| formula | symmetry | method | resistivity ρ at 300 K [uOhm cm] |
|---|---|---|---|
| Pt9CrMg2 | P4/mmm | ML-DFT (r2SCAN) | 28.0 |
| Rb3Cu7 | Cmmm | ML-DFT (r2SCAN) | 24.4 |
| BaCuCr2 | Cmcm | ML-PBEsol + spin-orbit coupling | 67 |
| SnNiTh | P-62m | ML-DFT (r2SCAN) | 51 |
| InSc3N | Pm-3m | ML-DFT (r2SCAN) | 21.0 |
| Al3PdCa2 | P63/mmc | ML-DFT (r2SCAN) | 21.6 |
| Al9InNi6Y2 | P6/mmm | ML-DFT (r2SCAN) | 14.2 |
| ZnSeTe | P4/nmm | ML-PBEsol + spin-orbit coupling | 37.0 |
| ZnCr4C2P | P-6m2 | ML-DFT (r2SCAN) | 65 |
| Ca2Ga3 | Fdd2 | ML-DFT (r2SCAN) | 51 |
| SrCuO3 | I4mm | ML-DFT (r2SCAN) | 31.9 |
| Zn2IrSb | Cmc21 | ML-DFT (r2SCAN) | 47 |
| PbRh2Ir2SnTi2 | Imm2 | ML-DFT (r2SCAN) | 64 |
| Ga5La3Zr2 | Cmc21 | ML-DFT (r2SCAN) | 163 |
| CeNi2 | P-6m2 | ML-PBEsol + spin-orbit coupling | 64 |
| V4Ge2C | Pmma | ML-DFT (r2SCAN) | 65 |